| compound | method | Schottky barrier height for electrons [eV] |
|---|---|---|
| Na (110) on a LiTaO3 (11−20) substrate | ML-r2SCAN+rVV10 with HSE06 band edges | 0.43 |
| Ga (010) on a PbF2 (110) substrate | ML-r2SCAN+rVV10 with HSE06 band edges | 2.18 |
| Pb (111) on a KCl (110) substrate | ML-r2SCAN+rVV10 with HSE06 band edges | 2.77 |
| Zn (0001) on a diamond-structured C (001) substrate | ML-r2SCAN+rVV10 with HSE06 band edges | 4.34 |
| Tl(0001) on LiYF4(101) (scheelite structure) | ML-r2SCAN+rVV10 with HSE06 band edges | 3.47 |
| Mo (110) on a bixbyite-structured In2O3 (110) substrate | ML-r2SCAN+rVV10 with HSE06 band edges | -0.58 |
| K (110) on a ThO2 (111) substrate | ML-r2SCAN+rVV10 with HSE06 band edges | 1.07 |
| Zr (0001) on a ZnO (10−10) substrate | ML-r2SCAN+rVV10 with HSE06 band edges | -0.25 |
| Ag(001) on Nb2O5(100) (B-type pentoxide structure) | ML-r2SCAN+rVV10 with HSE06 band edges | 0.27 |
| Tl(0001) on Sc2Si2O7(110) (thortveitite structure) | ML-r2SCAN+rVV10 with HSE06 band edges | 1.53 |
| K (110) on a NaTaO3 (001) substrate | ML-r2SCAN+rVV10 with HSE06 band edges | -0.22 |
| Tl (0001) on a ZnTiO3 (0001) substrate | ML-r2SCAN+rVV10 with HSE06 band edges | 1.70 |